Learned estimates of DFT results.

When Ca2YPt4Ga3 (space group P-4m2, #115) is calculated with ML-DFT-r2SCAN, the bulk modulus is 103 GPa.
When Sn2BiF (space group P-1, #2) is calculated with ML-r2SCAN+rVV10, the bulk modulus is 28 GPa.
When Dy3Au3As4 (space group P2_1, #4) is calculated with ML-DFT-r2SCAN, the bulk modulus is 89 GPa.
We ran ML-DFT-r2SCAN on La3Pd7C2 (space group R-3m, #166) and found that its bulk modulus is 126 GPa.
We ran ML-r2SCAN+rVV10 on ScCd6In2Ag3Se12 (space group R3, #146) and found that its bulk modulus is 52 GPa.
When Ca2Cd2Zn15 (space group P6_3cm, #185) is calculated with ML-DFT-r2SCAN, the bulk modulus is 76 GPa.
When AgGa4As3 (space group P-3m1, #164) is calculated with ML-r2SCAN+rVV10, the bulk modulus is 66 GPa.
When ZrCr2 (space group P6_3/mmc, #194) is calculated with ML-DFT-r2SCAN, the bulk modulus is 95 GPa.